Within ML-r2SCAN+rVV10, monoclinic C2H6Ag2N12 (space group C2/c, #15) is found to have a shear elastic modulus of 9.1 GPa.